Properties predicted by machine learning for real and hypothetical materials:

With ML-r2SCAN+rVV10, we obtain for Fm-3m scandium dodecaboride (100) on P-3m1 silver subfluoride (01-11) (remark: this method failed a lab check) an interface separation energy of 2.26 J/m2.